Surrogate-model predictions

At the estimated r²SCAN+rVV10 level, Co2MnGa (110) (Fm-3m) on MoGe2 (001) (Pnma) shows a work of separation of 3.5 J/m².
At the estimated r²SCAN+rVV10 level, I-42d MgSiAs2(110) on Fm-3m CaO(100) shows a work of separation of 0.5 J/m².